a-In9As5Te86 (at.%) by ML-r2SCAN with HSE06's shift (remark: a learned potential made the glass; this method failed a lab check) -> predicted Tauc gap energy E_T 0.58 eV
amorphous S91P9 oxynitride with 51% N by ML-r2SCAN with HSE06's shift (remark: a learned potential made the glass; this method failed a lab check) -> predicted Tauc gap energy E_T 3.91 eV
a-Ge17As23Te21Se39 (at.%) by ML-r2SCAN with HSE06's shift (remark: a learned potential made the glass; this method failed a lab check) -> predicted Tauc gap energy E_T 1.14 eV
a-(SnO2)0.545(BaO)0.444(Bi2O3)0.01 by ML-r2SCAN with HSE06's shift (remark: a learned potential made the glass; this method failed a lab check) -> predicted Tauc gap energy E_T 3.07 eV
a-Hf0.39Ti0.34Sc0.27O0.658N0.805 by ML-r2SCAN with HSE06's shift (remark: a learned potential made the glass; this method failed a lab check) -> predicted Tauc gap energy E_T 3.01 eV
a-(In2O3)0.418(ZnO)0.426(ZrO2)0.156 by ML-r2SCAN with HSE06's shift (remark: a learned potential made the glass; this method failed a lab check) -> predicted Tauc gap energy E_T 2.38 eV
a-B0.4Si0.33Ba0.27O0.526N0.669 by ML-r2SCAN with HSE06's shift (remark: a learned potential made the glass; this method failed a lab check) -> predicted Tauc gap energy E_T 4.28 eV
a-(ZrO2)0.59(SiO2)0.3(TiO2)0.11 by ML-r2SCAN with HSE06's shift (remark: a learned potential made the glass; this method failed a lab check) -> predicted Tauc gap energy E_T 4.61 eV